crystalline Hf3NbC4 on amorphous Al2O3 by ML-r2SCAN (remark: a learned potential made the glass; this method failed a lab check) → WF_eff 4.1 eV
largely disordered RhBi/amorphous Al2O3 stack, with 2 interfacial O atoms per nm² by ML-r2SCAN (remark: a learned potential made the glass; this method failed a lab check) → WF_eff 4.8 eV
crystalline NbZrC2 on amorphous Al2O3 with 2 O/nm² between them by ML-r2SCAN (remark: a learned potential made the glass; this method failed a lab check) → WF_eff 5.3 eV
ZrTi/amorphous HfO2 stack, with 4.5 interfacial O atoms per nm² by ML-r2SCAN (remark: a learned potential made the glass; this method failed a lab check) → WF_eff 3.6 eV
crystalline Nb3YC4/amorphous Al2O3 stack, with 7 interfacial O atoms per nm² by ML-r2SCAN (remark: a learned potential made the glass; this method failed a lab check) → WF_eff 4.1 eV
largely disordered CdPt on amorphous Al2O3 by ML-r2SCAN (remark: a learned potential made the glass; this method failed a lab check) → WF_eff 4.6 eV
crystalline TaAlC2/amorphous Al2O3 stack by ML-r2SCAN (remark: a learned potential made the glass; this method failed a lab check) → WF_eff 4.3 eV
largely disordered W3La/amorphous Al2O3 stack by ML-r2SCAN (remark: a learned potential made the glass; this method failed a lab check) → WF_eff 3.4 eV